According to an ML model of a learned potential, melt-quenched amorphous Te$_{72}$Si$_{13}$Se$_8$Sb$_7$ has a mass density ρ$_m$ of 5.13 g cm⁻³.
According to an ML model of a learned potential, melt-quenched amorphous Ge$_{0.68}$Y$_{0.32}$O$_{1.14}$N$_{0.47}$ has a mass density ρ$_m$ of 4.46 g cm⁻³.